Estimated by a model fitted to DFT

formula	symmetry	system	method	remark	result
4H-SiC	P63mc	Ag on C's site next to interstitial Be	ML-DFT-HSE06	-	binding energy (positive if they attract) (Ag_C(-1) + Be_i(0) → Ag_C–Be_i(-1)) 3.29 eV
silicon	-	pair made of an interstitial Co atom and an interstitial Cl atom	surrogate DFT-HSE06	-	binding energy (positive if they attract) (Cl_i(+1) + Co_i(+1) → Cl_i–Co_i(+2)) 0.01 eV
InGaZnO4	P2/m	Na on Zn's site next to Si on In's site, an ordered alloy	ML-estimated DFT-HSE06	-	binding energy (positive if they attract) (between neutral defects) 3.2 eV
rutile GeO2	P42/mnm	interstitial Cl next to interstitial Cu	ML-DFT-HSE06	-	binding energy (positive if they attract) (Cl_i(+1) + Cu_i(+1) → Cl_i–Cu_i(+2)) 0.26 eV
zinc oxide	-	N_i diffusion, 1- charge state	ML-predicted DFT-r2SCAN	-	migration barrier 1.54 eV
hexagonal lanthanum oxide	P-3m1, #164	pair made of a Ni-for-La substitution and an Al-for-La substitution	surrogate DFT-HSE06	-	binding energy (positive if they attract) (Fermi level at the conduction band's bottom) 0.1 eV
carbon	Fd-3m, #227	As_i diffusion, diamond-cubic, 3+ charge state	estimated DFT-HSE06	-	migration barrier 3.68 eV
gallium nitride	-	pair made of an interstitial H atom and a W-for-Ga substitution	ML-predicted DFT-HSE06	-	binding energy (positive if they attract) (Fermi level at the valence band's top) -1.2 eV
aluminum nitride	-	pair made of a Si-for-Al substitution and a C-for-Al substitution	estimated DFT-HSE06	-	binding energy (positive if they attract) (between neutral defects) 2.62 eV
sinoite (disilicon dinitride oxide)	-	pair made of an Y-for-Si substitution and a Cu-for-Si substitution	ML-predicted DFT-HSE06	shallow levels aren't counted	transition level above valence band (0/-1) 1.23 eV
CaF2	Fm-3m	Cu migration by the vacancy mechanism, fluorite-type, on Ca's site, paired with a vacancy of Ca, charge -3	ML-predicted DFT-HSE06	-	migration barrier 1.67 eV
tungstenite (tungsten disulfide)	P63/mmc, #194	pair made of a Li-for-W substitution and an In-for-W substitution	surrogate DFT-HSE06	shallow levels aren't counted	transition level above valence band (-1/-2) 0.54 eV
BAs	F-43m	Na migration by the vacancy mechanism, zinc-blende, on B's site, paired with a vacancy of B, charge +1	ML-DFT-HSE06	-	migration barrier 3.62 eV
YAG	Ia-3d, #230	Br_i diffusion, garnet, 1- charge state	surrogate DFT-HSE06	-	migration barrier 0.98 eV
monoclinic ZrO2	P21/c	As on Zr's site next to Y on Zr's site	ML-predicted DFT-HSE06	-	binding energy (positive if they attract) (Fermi level at the host's own trapped hole's level) 0.4 eV
TiC	Fm-3m	Pt migration by the vacancy mechanism, rock-salt, on Ti's site, paired with a vacancy of Ti	ML-predicted DFT-r2SCAN	-	migration barrier 5.21 eV
ferroelectric orthorhombic hafnium oxide	-	pair made of an interstitial Na atom and an interstitial Mn atom	ML-estimated DFT-HSE06	shallow levels aren't counted	transition level below conduction band (+1/0) 1.78 eV
quartz (silica)	P3221, #154	pair made of an interstitial N atom and an Al-for-Si substitution	ML-DFT-HSE06	-	binding energy (positive if they attract) (Fermi level at the conduction band's bottom) -1.11 eV
α-SnO	P4/nmm	Al on Sn's site next to interstitial Li	ML-estimated DFT-HSE06	shallow levels aren't counted	transition level above valence band (+1/0) 0.03 eV
beta-gallium oxide	C2/m, #12	pair made of an interstitial Cu atom and a Hf-for-Ga substitution	surrogate DFT-HSE06	-	binding energy (positive if they attract) (Fermi level at the conduction band's bottom) 0.86 eV
yttrium oxyfluoride	R-3m, #166	interstitial vanadium diffusion, rhombohedral, 1+ charge state	ML-estimated DFT-r2SCAN	-	migration barrier 1.89 eV
ZnS	F-43m	Sb migration by the interstitial mechanism, zinc-blende, charge +3	ML-estimated DFT-r2SCAN	-	migration barrier 1.31 eV
zinc telluride	-	Hf_i diffusion, 1+ charge state	estimated DFT-r2SCAN	-	migration barrier 1.62 eV
zinc-blende GaAs	F-43m	Sn on Ga's site next to interstitial vanadium (V, which isn't a vacancy)	ML-predicted DFT-HSE06	shallow levels aren't counted	transition level above valence band (+1/0) 1.2 eV
zinc selenide	-	pair made of an As-for-Se substitution and an As-for-Se substitution	ML-predicted DFT-HSE06	shallow levels aren't counted	transition level above valence band (-1/-2) 1.03 eV
NiSi2	Fm-3m	Li migration by the vacancy mechanism, fluorite-type, on Si's site, paired with a vacancy of Si	estimated DFT-r2SCAN	-	migration barrier 1.73 eV
aluminum arsenide	-	pair made of a Te-for-As substitution and a Sr-for-Al substitution	ML-predicted DFT-HSE06	-	binding energy (positive if they attract) (between neutral defects) 2.17 eV
LaAlO3	R-3c	vanadium migration by the interstitial mechanism, rhombohedral, charge +2	ML-estimated DFT-r2SCAN	-	migration barrier 2.04 eV
cuprous oxide	Pn-3m, #224	I_i diffusion, cuprite, 1+ charge state	ML-DFT-r2SCAN	-	migration barrier 0.42 eV
boron nitride	F-43m, #216	pair made of an interstitial Na atom and a Si-for-N substitution	estimated DFT-HSE06	-	binding energy (positive if they attract) (Fermi level at the conduction band's bottom) 1.15 eV
diamond-cubic Ge	Fd-3m	Te on Ge's site next to interstitial F	ML-predicted DFT-HSE06	-	binding energy (positive if they attract) (Te_Ge(+2) + F_i(-1) → Te_Ge–F_i(+1)) 0.79 eV
sapphire (alumina)	-	pair made of an In-for-Al substitution and a Be-for-Al substitution	ML-predicted DFT-HSE06	-	binding energy (positive if they attract) (between neutral defects) 0.23 eV